Surrogate-model predictions

crystal, method, remark, work of separation [J/m²]
P21212 Pd7Se4(100)/R-3c Ti2O3(01-12) stack, surrogate r²SCAN+rVV10, -, 1.88
Fm-3m Ag(111)/Pm-3m KZnF3(110) stack, surrogate r²SCAN+rVV10, this method failed a lab check: work of separation, 0.48
I-42m Cu2CdSnTe4(001)/Pm-3m RbMnF3(100) stack, surrogate r²SCAN+rVV10, -, 0.49
P-3m1 PdTe2(0001)/Fm-3m Fe3Al(111) stack, surrogate r²SCAN+rVV10, -, 2.79
Pm-3m CoAl(110) on P63/mcm Hf5Si3(10-10), surrogate r²SCAN+rVV10, -, 4.1
Cmcm NbB(001)/Fm-3m MgO(100) stack, surrogate r²SCAN+rVV10, this method failed a lab check: work of separation, 1.47
Pnma SrHfO3(010)/Pm-3m CsPbCl3(100) stack, surrogate r²SCAN+rVV10, -, 1.14
Pm-3m VIr3(110)/C2/m Al2O3(100) stack, surrogate r²SCAN+rVV10, this method failed a lab check: work of separation, 1.3
Immm LiC(011) on Fm-3m LiBr(110), surrogate r²SCAN+rVV10, -, 0.37
Fm-3m VH2(110) on C2/m Ga2O3(100), surrogate r²SCAN+rVV10, this method failed a lab check: work of separation, 1.43
Pm-3m TbHg(110)/I41/a SrMoO4(001) stack, surrogate r²SCAN+rVV10, this method failed a lab check: work of separation, 1.4
Cmcm NiB(111)/R3m MoS2(0001) stack, surrogate r²SCAN+rVV10, this method failed a lab check: work of separation, 0.46